ML estimates for possibly hypothetical materials (not calculations).

When Fm-3m YH2(110) on P4/nmm LiOH(001) is calculated with ML-r²SCAN+rVV10 with HSE06 band edges (remark: this method failed a lab check), the E_c − E_F at the interface is 0.62 eV.